Machine-learned estimates follow: all values approximate what the named method would give, and none is a calculation or measurement. Some random noise has been added.

The table lists the estimated r2SCAN work of adhesion (energy per area to part the interface into relaxed surfaces, leaving the impurity where the energy is lower) for RuAl(110) on NbB(111) (CrB structure) with 8.1 Cr atoms per square nanometre trapped beneath the film (remark: not checked against measurements) as 3.99 J/m2.
In estimated r2SCAN, the relaxed work of separation associated with Pd(111) deposited over 1.1e15 atoms/cm² of H on polar orthorhombic hafnia-type HfO2(210) (remark: not checked against measurements) is 0.63 J/m2.
[estimated r2SCAN+rVV10] The relaxed work of separation (cost per unit area of detaching the film, with the impurity on the more favourable face) for the interface between Cu(001) and ZrN(001) (rock salt structure) containing H at a coverage of 1/2 ML (remark: this method has passed no lab check, and failed one on pairs that react) is about 1.9 J/m².
Result for the Be(0001)-on-Mo-ended rhombohedral MoB2-type MoB2(0001) interface carrying Mn at 0.57 monolayer coverage (remark: this method has passed no lab check, and failed one on pairs that react), estimated r2SCAN+rVV10 level, impurity-modified work of separation: 4.5 J/m².
For the defect binding energy (pair and separate parts all uncharged, positive means bound) of the B interstitial and a single Fe interstitial on neighbouring sites in germanium, estimated HSE06 yields about 2.69 eV.
Going by estimated r2SCAN, the work of separation for the Pd(111)/TiN(001) (rock salt structure) interface after the addition of S at a dose of 3.4e14 cm^-2 (remark: not checked against measurements) should be about 1.31 J/m2.
